About these data: all values are estimated by a machine-learned model of the named method and are neither calculated nor measured. Some random noise has been added.

The table lists the estimated hybrid DFT (HSE06) E_bind (neutral defects, > 0 is attractive) for the La-Hf pair (La_Ge–Hf_i) in germanium as 2.2 eV.
Modelling Si on O's site next to interstitial Ag in rutile GeO2 (P42/mnm) with estimated hybrid DFT (HSE06), one finds that the pair binding energy for neutral defects (isolated defects minus complex) is 2.77 eV.
Q: What is the estimated DFT (r2SCAN) bulk-to-interface segregation energy for the Pt_i defect at the junction of NbPd3 and germanium(100) (remark: an idealized interface)? A: -1.5 eV.
Estimated hybrid DFT (HSE06) binding energy of the complex (neutral pair from neutral constituents, energy released on pairing) for Zr_i-F_Ge in diamond-cubic germanium: 3.1 eV.
In the case of ruthenium aluminide (110) in contact with β-YF3-structured yttrium fluoride (001) across an interface containing 9.2e14 atoms/cm² of Ti (remark: this method failed a lab check: a work of adhesion's change between two substrates), the work of separation from estimated r²SCAN+rVV10 is 1.2 J m-2.
The estimated r²SCAN+rVV10 value of the relaxed separation work for the beryllium(0001)-on-rock salt-structured potassium bromide (110) interface carrying Cl at 1/3 monolayer coverage (remark: this method failed a lab check: a work of adhesion's change between two substrates) is about 0.3 J m-2.
Based on estimated hybrid DFT (HSE06), the trap binding energy (last interstitial only, all species neutral, positive if trapped) for elemental silicon-I containing an extra Pt atom between lattice sites attached to a dopant-vacancy complex of composition Se4V is estimated at 0.8 eV.
The value we adopt for the estimated DFT (r2SCAN) work of separation of gold(111)/Ti-terminated 211 MAX-structured Ti2SC(0001) with 6.5 atoms of S per square nanometre between film and substrate (remark: not checked against measurements) is about 0.3 J m-2.
Applied to a monovacancy with three Be substituted in its first shell in diamond-cubic Ge (Fd-3m) after capturing the B_i defect, estimated hybrid DFT (HSE06) gives the trapping energy (energy released when the neutral cluster binds one more neutral interstitial) as 2.9 eV.
Result for Fe on Ge's site next to vanadium on Si's site in zinc-blende SiGe (F-43m, an ordered alloy), estimated hybrid DFT (HSE06) level, pairing energy for neutral defects (> 0 is attractive): about 2.6 eV.
Entry for magnesium(0001) on anti-rutile-structured dititanium nitride (111) with 1.2e15 C atoms per square centimetre trapped beneath the film (remark: this method has passed no lab check, and failed one on pairs that react): estimated r²SCAN+rVV10 work of separation = 2.10 J m-2.
We report the estimated hybrid DFT (HSE06) complex binding energy for neutral defects (positive = bound) for the Sn(Si)–Cd(Si) complex in diamond cubic silicon (No. 227) as about 0.3 eV.
Estimated hybrid DFT (HSE06) predicts the binding energy (positive if they attract) (between neutral defects) for Na on Ca's site next to Si on F's site in CaF2 (Fm-3m) to be 3.64 eV.
Here the binding energy (positive if they attract) (between neutral defects) for the N–Cu complex (Nᵢ–Cuᵢ) in θ-Al₂O₃ is given by estimated hybrid DFT (HSE06) as about 4.2 eV.
The entry for magnesium(0001)/bixbyite-structured scandium oxide (110) with B at an areal density of 8.1 nm^-2 between film and substrate (remark: this method failed a lab check: a work of adhesion's change between two substrates) records the estimated r²SCAN+rVV10 film-substrate work of separation (including relaxation, with the impurity remaining on the surface where it is more stable) as 1.33 J m-2.
[estimated hybrid DFT (HSE06)] The pair binding energy for neutral defects (positive if bound) for Cl replacing O neighboring As replacing O in zircon (ZrSiO4) is 3.7 eV.
